Crystal, Functional, Remark, Valence band offset ΔE_v (positive if lower in In0.9375Al0.0625As0.6875P0.3125) [eV]
"InGaAs (In content 12.5%)/In0.9375Al0.0625As0.6875P0.3125 heterostructure, (001) orientation, at the in-plane lattice constant of InAs", ML-HSE06 with spin–orbit coupling, this method failed a lab check, 0.4